Estimated by a model fitted to DFT

Within ML-HSE06, a complex of substitutional As on the Si sublattice and Be at a Si site in zinc-blende SiGe (space group F-43m) (an ordered alloy) is found to have an association energy for As_Si(+1) + Be_Si(-2) → As_Si–Be_Si(-1) of 0.58 eV.
Within estimated HSE06, a complex of a La atom occupying a Hf site and a Mo atom occupying a Hf site in HfO2 (space group Pca21) is found to have a binding energy, neutral complex from neutral partners of 2.8 eV.
One S atom in place of a host C atom in the first coordination shell of the K_i defect in C (space group Fd-3m) was studied in ML-predicted HSE06, where its binding energy (positive if they attract) (between neutral defects) equals 2.55 eV.
Within ML-estimated HSE06, the Br_O substitutional defect next to a single K atom replacing Ga in InGaZnO4 (space group P2/m) (an ordered alloy) is found to have a binding energy at E_F = the conduction band's bottom of 1.28 eV.
The Ga_Si substitutional defect with the N_i defect as its nearest neighbour in 4H-SiC was studied in ML-estimated HSE06, where its binding energy in the neutral charge state equals 1.59 eV.
The Mn_i defect adjacent to Nb at a site normally held by Ga in β-Ga2O3 was studied in ML-estimated HSE06, where its pair binding energy for a Fermi level at mid-gap equals -1.22 eV.
A single C atom replacing O and substitutional Sb on the Si site side by side in α-quartz SiO2 was studied in ML-HSE06, where its binding energy (attraction positive) for C_O(-2) + Sb_Si(-1) → C_O–Sb_Si(-3) equals -0.38 eV.
The K_Ga-P_Ga complex in zinc-blende GaAs (space group F-43m) was studied in ML-estimated HSE06, where its reaction energy gain for K_Ga(0) + P_Ga(+2) → K_Ga–P_Ga(+2) equals 0.73 eV.
Within ML-estimated HSE06, the Ca-on-Ga substitution with the Y_In substitutional defect as its nearest neighbour in CuAu-I ordered InGaAs2 (an ordered alloy) is found to have a binding energy for all-neutral constituents of -0.09 eV.
Substitutional C on the O sublattice paired with a Cr interstitial in monoclinic ZrO2 was studied in ML-estimated HSE06, where its binding energy (attraction positive) for C_O(+6) + Cr_i(+1) → C_O–Cr_i(+7) equals -0.64 eV.
As on In's site next to interstitial F in cubic InP (space group F-43m) was studied in estimated HSE06, where its binding energy (Fermi level at the valence band's top) equals 0.26 eV.
Within ML-HSE06, the first-neighbour pair formed by Cl at an interstitial site and one As atom in place of a host N atom in wurtzite AlN is found to have an association energy for As_N(0) + Cl_i(-1) → As_N–Cl_i(-1) of 0.35 eV.